This document contains no calculations or measurements, only machine-learned estimates of what each named method would give. Some random noise has been added.

We consider the Ni(111)/Ta-terminated TaN(0001) (ε-TaN structure) interface with 8.6e14 atoms/cm² of N (remark: not checked against measurements), for which the ML-estimated r2SCAN work of separation after relaxation is 3.0 J/m².
Here the interface segregation energy (referenced to the dopant inside the semiconductor, negative if the best interface site attracts it) for the Ni₂Ga₃ (relaxed from COD 7221118)/Si(110) interface with the Ge-on-Si substitution (remark: an idealized interface) is given by ML-estimated r2SCAN as -0.30 eV.
Q: What is the ML-estimated HSE06 attachment energy (one extra neutral interstitial joining a neutral cluster, positive if bound) for one Ag atom in an interstitial position added to a complex of one vacancy and two C on adjoining lattice sites in diamond-cubic Ge (Fd-3m)? A: 4.3 eV.
We consider an extra B atom between lattice sites at an interface site in the Gd₃Si₅/Ge(001) stack (remark: an idealized interface), for which the ML-estimated r2SCAN segregation energy (energy change on moving the dopant from inside the semiconductor to its most stable interface site) is about -3.04 eV.
ML-estimated r2SCAN | vanadium at an interstitial site at the boundary between SiGe(001) and a film of Rh₂Ge (Co2Si type) (remark: an idealized interface) | segregation energy per dopant atom | -2.1 eV
Applied to the S-on-Si substitution at the interface of Si(001) with an overlayer of amorphous Hf₀.₅Zr₀.₅O₁.₄₅N₀.₃₆ (remark: an idealized interface; a learned potential made the glass), ML-estimated r2SCAN gives the segregation energy as -2.0 eV.
The value we adopt for the ML-estimated HSE06 binding energy (positive if they attract) (between neutral defects) of the complex formed by substitutional H on the Ge site and substitutional Ta on the Si site in zincblende Si0.5Ge0.5 (ordered mixed crystal) is about 3.29 eV.
We report the ML-estimated r2SCAN energy of segregation (dopant at the optimal interface site minus dopant in the semiconductor) for a single Mg atom replacing Si where CoSi (FeSi type) meets SiGe(110) (remark: an idealized interface) as -2.0 eV.
For interstitial Al located at the Si(111)/K (bcc) boundary (remark: an idealized interface), the ML-estimated r2SCAN energy of segregation (dopant at the optimal interface site minus dopant in the semiconductor) is -3.37 eV.
As for interstitial Nb next to interstitial Zr in zinc-blende InP (F-43m), the association energy (positive if bound) for neutral pair from neutral constituents with ML-estimated HSE06 comes out at 0.79 eV.
The short answer is that the ML-estimated r2SCAN segregation energy (final minus initial energy as the dopant leaves the semiconductor interior for the best interface site) for the Cl_i defect at the interface between BaGe (relaxed from COD 2311050) and Si(001) (remark: an idealized interface) is -6.44 eV.
